Approximate values: calculated results with some random noise added.

According to approximate r2SCAN meta-GGA, the upper bound on the migration barrier (in all three dimensions) for diffusion of interstitial Zn in rutile tin(IV) oxide (No. 136, charge state +2) (remark: The lowest form's or the saddle's largest moves, in the smaller cell and then in HSE06, add up to over 0.8 Å, so HSE06's value is less sure) equals 1.97 eV.
The upper bound on the migration barrier (within the (1 0 0) plane) for vacancy-assisted diffusion of substitutional La on Hf sites in monoclinic hafnium(IV) oxide (No. 14, charge state -5), according to approximate r2SCAN meta-GGA, is 3.62 eV.
For diffusion of interstitial Ta in ordered ferroelectric Hf0.5Zr0.5O2 (No. 7, charge state +5) (remark: The r2SCAN search in the smaller supercell gave a path whose top lies 0.3 eV above this path's highest saddle in that same cell; r2SCAN's barrier changed by -0.65 eV from the smaller supercell to the larger, so it may not be converged in the cell's size), we find the approximate r2SCAN meta-GGA upper bound on the migration barrier (within the (0 1 0) plane) to be 2.48 eV.
At the approximate r2SCAN meta-GGA level, the upper bound on the migration barrier (in all three dimensions) for diffusion of interstitial S in θ-aluminum(III) oxide (No. 12, charge state 0) is 2.86 eV.
Using approximate r2SCAN meta-GGA, we find that the upper bound on the migration barrier (in all three dimensions) for diffusion of interstitial N in rutile tin(IV) oxide (No. 136, charge state +3) is about 0.83 eV.
In approximate r2SCAN meta-GGA, the upper bound on the migration barrier (in all three dimensions) associated with diffusion of interstitial H in α-quartz silicon(IV) oxide (No. 154, charge state +1) is about 0.67 eV.
The approximate r2SCAN meta-GGA prediction for the upper bound on the migration barrier (in all three dimensions) of vacancy-assisted diffusion of substitutional C on O sites in anatase titanium(IV) oxide (No. 141, charge state 0) is about 2.25 eV.
Question: For diffusion of interstitial Ta in orthorhombic yttrium(III) fluoride (No. 62, charge state +5) (remark: The lowest form's or the saddle's largest moves, in the smaller cell and then in HSE06, add up to over 0.8 Å, so HSE06's value is less sure), what is the upper bound on the migration barrier (in all three dimensions) in approximate r2SCAN meta-GGA? Answer: 2.1 eV.
What does approximate r2SCAN meta-GGA give for the upper bound on the migration barrier (within the (1 0 0) plane) of vacancy-assisted diffusion of substitutional In on Zr sites in monoclinic zirconium(IV) oxide (No. 14, charge state -5) (remark: The guest and the vacancy have formal charges of one sign, so they may repel, and be kept together only by the definition)? about 2.92 eV.
The approximate r2SCAN meta-GGA data give the upper bound on the migration barrier (in all three dimensions) for vacancy-assisted diffusion of substitutional Ga on Ti sites in hcp titanium (No. 194) as about 0.9 eV.
Approximate r2SCAN meta-GGA upper bound on the migration barrier (in all three dimensions) for Zn migration by the vacancy mechanism in NiSi (Pnma, orthorhombic, on Ni's site, paired with a vacancy of Ni): about 2.4 eV.
Within approximate r2SCAN meta-GGA, the upper bound on the migration barrier (in all three dimensions) for diffusion of interstitial In in ordered ferroelectric Hf0.5Zr0.5O2 (No. 7, charge state +3) (remark: r2SCAN's barrier changed by +0.40 eV from the smaller supercell to the larger, so it may not be converged in the cell's size) comes to 2.59 eV.
The value we adopt for the approximate r2SCAN meta-GGA upper bound on the migration barrier (in all three dimensions) of diffusion of interstitial Pt in gallium mononitride (charge state 0) is 1.85 eV.
The upper bound on the migration barrier (in all three dimensions) that approximate r2SCAN meta-GGA assigns to diffusion of interstitial P in polar orthorhombic hafnium(IV) oxide (No. 29, charge state -1) is about 1.88 eV.
Note that the approximate r2SCAN meta-GGA upper bound on the migration barrier (in all three dimensions) for diffusion of interstitial Li in rhombohedral yttrium oxide fluoride (No. 166, charge state +1) (remark: The lowest form's or the saddle's largest moves, in the smaller cell and then in HSE06, add up to over 0.8 Å, so HSE06's value is less sure) is 1.82 eV.
The upper bound on the migration barrier (within the (1 0 0) plane) for S migration by the interstitial mechanism in Si2N2O (Cmc21, orthorhombic, charge -2), according to approximate r2SCAN meta-GGA, is 3.39 eV.
The approximate r2SCAN meta-GGA upper bound on the migration barrier (in all three dimensions) for diffusion of interstitial Hf in rhombohedral yttrium oxide fluoride (No. 166, charge state +4) (remark: r2SCAN's barrier changed by +0.34 eV from the smaller supercell to the larger, so it may not be converged in the cell's size; In r2SCAN the search met a form with two or more host atoms on other elements' sites, 3.1 eV under the path's top; The lowest form's or the saddle's largest moves, in the smaller cell and then in HSE06, add up to over 0.8 Å, so HSE06's value is less sure) is 4.0 eV.
The approximate r2SCAN meta-GGA prediction for the upper bound on the migration barrier (in all three dimensions) of vacancy-assisted diffusion of substitutional Na on Be sites in wurtzite beryllium monoxide (No. 186, charge state -3) (remark: The guest and the vacancy have formal charges of one sign, so they may repel, and be kept together only by the definition) is 2.01 eV.
